compound & space group & theory & electrical resistivity at 300 K [micro-ohm cm] \\
\hline
Nd2CuGe4 & Cmcm & ML-r2SCAN & 47 \\